Estimated by a model fitted to DFT

diamond-cubic Ge in Fd-3m, Mo on Ge's site next to Sb on Ge's site | ML-HSE | binding energy of the complex for Mo<sub>Ge</sub><sup>0</sup> + Sb<sub>Ge</sub><sup>+</sup> ⇌ (Mo<sub>Ge</sub>–Sb<sub>Ge</sub>)<sup>+</sup> (> 0 is attractive): 0.33 eV